# ML estimates for known or invented materials

Within ML-r2SCAN+rVV10 with HSE06 band edges, Fm-3m LaMg3(110) on Pca21 HfO2(210) (remark: this method failed a lab check) is found to have an electron Schottky barrier of 1.4 eV.
a SmRh(110) contact to cubic CdS(110) was studied in ML-r2SCAN+rVV10 with HSE06 band edges (remark: this method failed a lab check; 4f levels left out), where its electron Schottky barrier equals -0.1 eV.
a Bi(0001) contact to NaBiO₃(0001) was studied in ML-r2SCAN+rVV10 with HSE06 band edges (remark: this method failed a lab check), where its electron Schottky barrier equals -0.4 eV.
Within ML-r2SCAN+rVV10 with HSE06 band edges, a Zr₃Ge(110) contact to BaCl₂(001) (remark: this method failed a lab check) is found to have an electron Schottky barrier of 1.2 eV.
Within ML-r2SCAN+rVV10 with HSE06 band edges, a TiSi(001) contact to rhombohedral Al₂O₃(0001) (remark: this method failed a lab check) is found to have an electron Schottky barrier of 4.0 eV.
R-3m PdCoO2(0001) on Pnma Ca3AsN(001), fit 4 was studied in ML-r2SCAN+rVV10 with HSE06 band edges (remark: this method failed a lab check), where its electron Schottky barrier equals 1.3 eV.
Within ML-r2SCAN+rVV10 with HSE06 band edges, an As(0001) contact to hexagonal BN(0001) (remark: this method failed a lab check) is found to have an electron Schottky barrier of 3.1 eV.
Cmcm ZrSi2(010) on P63/mmc MoSe2(0001) was studied in ML-r2SCAN+rVV10 with HSE06 band edges (remark: this method failed a lab check), where its electron Schottky barrier equals 0.4 eV.
a Ru₂Si(010) contact to PrNbO₄(010) was studied in ML-r2SCAN+rVV10 with HSE06 band edges (remark: this method failed a lab check; 4f levels left out), where its electron Schottky barrier equals 1.0 eV.
Within ML-r2SCAN+rVV10 with HSE06 band edges, a Cu(111) contact to GaAs(100), fit 2 (remark: this method failed a lab check) is found to have an electron Schottky barrier of 1.0 eV.
an AuSn₄(001) contact to Ge(110) was studied in ML-r2SCAN+rVV10 with HSE06 band edges (remark: this method failed a lab check), where its electron Schottky barrier equals 0.8 eV.
a HfRu(110) contact to LaSF(001) was studied in ML-r2SCAN+rVV10 with HSE06 band edges (remark: this method failed a lab check), where its electron Schottky barrier equals -0.2 eV.
Pm-3m ScAl3(100) on Fm-3m ZrO2(111) was studied in ML-r2SCAN+rVV10 with HSE06 band edges (remark: this method failed a lab check), where its electron Schottky barrier equals 0.9 eV.
Ibam V6Si5(010) on P-3m1 MgCl2(0001) was studied in ML-r2SCAN+rVV10 with HSE06 band edges (remark: this method failed a lab check), where its electron Schottky barrier equals 1.9 eV.
an YP(100) contact to ZnAl₂O₄(100), fit 3 was studied in ML-r2SCAN+rVV10 with HSE06 band edges (remark: this method failed a lab check), where its electron Schottky barrier equals 2.3 eV.
a NbPd₃(112) contact to MgAl₂Se₄(0001) was studied in ML-r2SCAN+rVV10 with HSE06 band edges (remark: this method failed a lab check), where its electron Schottky barrier equals 0.3 eV.
Within ML-r2SCAN+rVV10 with HSE06 band edges, C2/m NbSb2(001) on R-3 TiNb3O6(10-11) (remark: this method failed a lab check) is found to have an electron Schottky barrier of 0.5 eV.
a WN(10-12) contact to Ca₃VN₃(010) was studied in ML-r2SCAN+rVV10 with HSE06 band edges (remark: this method failed a lab check), where its electron Schottky barrier equals 0.7 eV.
Within ML-r2SCAN+rVV10 with HSE06 band edges, an YGa₂(11-20) contact to NiCl₂(0001) (remark: this method failed a lab check) is found to have an electron Schottky barrier of 1.1 eV.
a TiRu(110) contact to tetragonal BaTiO₃(110) was studied in ML-r2SCAN+rVV10 with HSE06 band edges (remark: this method failed a lab check), where its electron Schottky barrier equals 0.0 eV.
a CuSe₂(010) contact to CaTiO₃(100) was studied in ML-r2SCAN+rVV10 with HSE06 band edges (remark: this method failed a lab check), where its electron Schottky barrier equals 1.3 eV.
Within ML-r2SCAN+rVV10 with HSE06 band edges, a LaRh₂(111) contact to Cu₂O(111) (remark: this method failed a lab check) is found to have an electron Schottky barrier of 0.6 eV.
Fm-3m Cu(100) on Fm-3m ScN(100) was studied in ML-r2SCAN+rVV10 with HSE06 band edges (remark: this method failed a lab check), where its electron Schottky barrier equals 0.0 eV.
a Ni₂Si(001) contact to B₆P(01-12) was studied in ML-r2SCAN+rVV10 with HSE06 band edges (remark: this method failed a lab check), where its electron Schottky barrier equals 1.5 eV.